Estimates, from a fitted model

# ML-estimated enthalpy of formation ΔH_f [eV/atom]; ML-estimated highest optical phonon frequency [cm^-1]
ClH$_{2}$LiO$_{5}$ = -0.82, 2891
LuS$_{3}$Sc = -2.23, 354
GdPb$_{2}$ = -0.54, 129
Fe$_{2}$Na$_{18}$O$_{21}$S$_{3}$ = -1.95, 890
CoMn = -0.15, 255
FeGe$_{8}$In$_{6}$O$_{27}$Sr = -1.98, 899
LaSnPt4 = -0.82, 210
LiGd2Be4O11 = -2.68, 1043
Hf$_{8}$N$_{10}$S = -1.89, 736
InSb$_{3}$ = -0.06, 147
O$_{2}$Pr$_{2}$Sb = -2.81, 440
NiMo2 = -0.04, 322
C$_{2}$CaNiO$_{6}$ = -1.99, 1465
Br$_{3}$F$_{10}$N$_{3}$Te = -0.85, 1313
Ge$_{2}$Lu$_{2}$S$_{7}$ = -1.26, 433
BrCsF$_{2}$O$_{2}$ = -1.19, 758
CoHoS$_{3}$ = -1.39, 363
sodium aurate = -0.89, 585
W3O2 = -0.76, 499
RePCl4 = -0.79, 606
Ca$_{5}$La = -0.02, 169
FNiSbSr = -1.85, 299
BrCl$_{4}$Cs = -0.87, 393
Co$_{3}$Hf = -0.31, 243